Approximate values from a learned model (not first-principles results).

Si(111)–Ti3Pt5 interface, with segregated Se by ML-r2SCAN with HSE06 band edges (remark: this method failed a lab check) → n-type Schottky barrier 0.49 eV
Ir(100) [Fm-3m]/BaS(100) [Fm-3m] stack by ML-r2SCAN+rVV10 with HSE06 band edges (remark: this method failed a lab check) → n-type Schottky barrier 0.62 eV